Surrogate-model predictions

surrogate r2SCAN+rVV10 run on Fd-3m YIr2(100) on Pm-3m Ti3InN(100) finished: work of separation = 3.83 J/m²
surrogate r2SCAN+rVV10 run on cubic PbTiO3 (100)/ThOSe (001) stack finished: work of separation = 0.8 J/m²
surrogate r2SCAN+rVV10 run on Bi (01-15)/CaSnF6 (11-20) stack (remark: this method failed a lab check: work of separation) finished: work of separation = 0.31 J/m²
surrogate r2SCAN+rVV10 run on BaNbO3 (100)/ZnGa2O4 (100) stack (remark: this method failed a lab check: work of separation) finished: work of separation = 3.13 J/m²
surrogate r2SCAN+rVV10 run on P6/mmm YbSi2(11-20) on Fm-3m Rb2TeCl6(100) (remark: this method failed a lab check: work of separation) finished: work of separation = 0.33 J/m²
surrogate r2SCAN+rVV10 run on CuAu(101) on HfSiO4(100) (zircon structure) (remark: this method failed a lab check: a work of adhesion's change between two substrates) finished: work of separation = 0.73 J/m²
surrogate r2SCAN+rVV10 run on YH2 (111)/TaSb2 (20-1) stack finished: work of separation = 1.63 J/m²
surrogate r2SCAN+rVV10 run on Fm-3m Rh2P(111) on Pm-3m LiTl(110) finished: work of separation = 2.07 J/m²